Surrogate-model predictions

- tetragonal CaHCl(001)/hexagonal GaN(10-10) stack: estimated r²SCAN+rVV10 work of separation 0.31 J/m²
- hexagonal FeSn(10-10)/TiO2(100) [P4_2/mnm] stack: estimated r²SCAN+rVV10 (remark: this method failed a lab check: work of separation) work of separation 0.9 J/m²
- cubic Pt(100)/cubic GaP(100) stack: estimated r²SCAN+rVV10 (remark: this method failed a lab check: work of separation) work of separation 4.13 J/m²
- hexagonal YB2(10-10)/monoclinic MgMoO4(110) stack: estimated r²SCAN+rVV10 (remark: this method failed a lab check: work of separation) work of separation 2.14 J/m²
- InSe(0001) [P6_3/mmc]/hexagonal Al5C3N(0001) stack: estimated r²SCAN+rVV10 work of separation 0.3 J/m²
- cubic NiMnSb(110)/cubic GaAs(100) stack: estimated r²SCAN+rVV10 (remark: this method failed a lab check: work of separation) work of separation 1.75 J/m²
- cubic Al(100)/hexagonal LaGa2(10-12) stack: estimated r²SCAN+rVV10 work of separation 1.84 J/m²
- orthorhombic CaSnO3(001)/cubic SrTiO3(100) stack: estimated r²SCAN+rVV10 work of separation 1.47 J/m²
- orthorhombic Sb2Se3(100)/cubic InSb(110) stack: estimated r²SCAN+rVV10 work of separation 0.24 J/m²
- hexagonal Ti3SiC2(0001)/cubic Fe3O4(111) stack: estimated r²SCAN+rVV10 work of separation 4.41 J/m²
- cubic Co2MnSi(110)/cubic MgAl2O4(100) stack: estimated r²SCAN+rVV10 (remark: this method failed a lab check: work of separation) work of separation 1.54 J/m²
- tetragonal Zr2Ni(110)/cubic RhSi(110) stack: estimated r²SCAN+rVV10 work of separation 4.07 J/m²
- Fm-3m Rh2P(111) on P-3m1 Sm2O2S(01-11): estimated r²SCAN+rVV10 (remark: this method failed a lab check: work of separation) work of separation 1.09 J/m²
- Sc(0001) on a rock salt-type LiCl(110) substrate: estimated r²SCAN+rVV10 (remark: this method failed a lab check: a work of adhesion's change between two substrates) work of separation 0.89 J/m²
- cubic Pt(100)/cubic Cu(111) stack: estimated r²SCAN+rVV10 work of separation 4.13 J/m²
- Pnma CsPbBr3(010) on Fm-3m Rb2Se(110): estimated r²SCAN+rVV10 work of separation 0.66 J/m²
- cubic Ge(110)/monoclinic LaTaO4(100) stack: estimated r²SCAN+rVV10 work of separation 0.77 J/m²
- cubic CoAl(110)/tetragonal Pt2Si(101) stack: estimated r²SCAN+rVV10 work of separation 3.11 J/m²
- cubic Co(100)/tetragonal Cu2ZnSnS4(100) stack: estimated r²SCAN+rVV10 (remark: this method failed a lab check: work of separation) work of separation 2.2 J/m²
- cubic LaPb3(100)/cubic V3Ge(100) stack: estimated r²SCAN+rVV10 work of separation 2.6 J/m²
- Pmn21 Cu2CdSiSe4(010) on P-62m SrAs(10-10): estimated r²SCAN+rVV10 work of separation 0.92 J/m²
- tetragonal MoO2(101)/orthorhombic PtF4(100) stack: estimated r²SCAN+rVV10 (remark: this method failed a lab check: work of separation) work of separation 2.88 J/m²
- monoclinic TaAs2(20-1)/orthorhombic Hf3AlN(010) stack: estimated r²SCAN+rVV10 work of separation 3.78 J/m²
- cubic PrMg2(100)/hexagonal C(0001) stack: estimated r²SCAN+rVV10 work of separation 0.92 J/m²